Estimated by a model fitted to DFT

1. monoclinic HfO2 in P21/c, Be on Hf's site next to interstitial N: estimated HSE binding energy (positive if they attract) (Be_Hf(-1) + N_i(+2) → Be_Hf–N_i(+1)) 3.72 eV